These calculated values have been blurred a little, so none is exact.

Question: For the PbI2/In2Se3-down vdW heterojunction, what is the conduction band discontinuity ΔE_c (positive if higher in PbI2) in approximate r2SCAN+rVV10 with HSE06 band edges? Answer: about 0.32 eV.
For the conduction band discontinuity ΔE_c (positive if higher in PtTeS) of PtTeS on MoSTe (remark: unreliable, as it has next to no gap), approximate r2SCAN+rVV10 with HSE06 band edges yields about -0.69 eV.
Estimated conduction band discontinuity ΔE_c (positive if higher in MgCl2) for the MgCl2/Bi2Te2S vdW heterojunction (approximate r2SCAN+rVV10 with HSE06 band edges): about 3.37 eV.
The approximate r2SCAN+rVV10 with HSE06 band edges number for the conduction band discontinuity ΔE_c (positive if higher in BN) of the BN/GeI2 vdW heterojunction is 2.6 eV.
If approximate r2SCAN+rVV10 with HSE06 band edges is used for the WSeTe/MoSeTe vdW heterojunction, the resulting conduction band discontinuity ΔE_c (positive if higher in WSeTe) is about 0.33 eV.
As for the BiTeBr/SnSe2 vdW heterojunction, the conduction band discontinuity ΔE_c (positive if higher in BiTeBr) with approximate r2SCAN+rVV10 with HSE06 band edges comes out at about 0.16 eV.
When the MgBr2/PtSeS vdW heterojunction is treated with approximate r2SCAN+rVV10 with HSE06 band edges, the conduction band discontinuity ΔE_c (positive if higher in MgBr2) is 3.14 eV.
Entry for the PtSe2/MoS2 vdW heterojunction: approximate r2SCAN+rVV10 with HSE06 band edges conduction band discontinuity ΔE_c (positive if higher in PtSe2) = about 0.3 eV.
Modelling WTeSe on Mo0.25W0.75Se2 with approximate r2SCAN+rVV10 with HSE06 band edges, one finds that the conduction band discontinuity ΔE_c (positive if higher in WTeSe) is about -0.4 eV.
For the conduction band discontinuity ΔE_c (positive if higher in BiOCl) of the BiOCl/MoTe2 vdW heterojunction, approximate r2SCAN+rVV10 with HSE06 band edges yields -0.96 eV.
The approximate r2SCAN+rVV10 with HSE06 band edges conduction band discontinuity ΔE_c (positive if higher in ZrNCl) for ZrNCl on BiClTe is about 0.1 eV.
Result for the BiOCl/HfS2 vdW heterojunction, approximate r2SCAN+rVV10 with HSE06 band edges level, conduction band discontinuity ΔE_c (positive if higher in BiOCl): about 0.23 eV.
What does approximate r2SCAN+rVV10 with HSE06 band edges give for the conduction band discontinuity ΔE_c (positive if higher in WTeS) of the WTeS/WS2 vdW heterojunction? -0.8 eV.
Turning to the BiOBr/MoTe2 vdW heterojunction, the approximate r2SCAN+rVV10 with HSE06 band edges conduction band discontinuity ΔE_c (positive if higher in BiOBr) amounts to about -1.0 eV.
We report the approximate r2SCAN+rVV10 with HSE06 band edges conduction band discontinuity ΔE_c (positive if higher in Mo0.25W0.75Te2) for the MoxW1−xTe2 (x = 0.25)/GaSe vdW heterojunction as about -0.06 eV.
If you need the conduction band discontinuity ΔE_c (positive if higher in WSeS) for the WSeS/WS2 vdW heterojunction, approximate r2SCAN+rVV10 with HSE06 band edges gives about -0.2 eV.
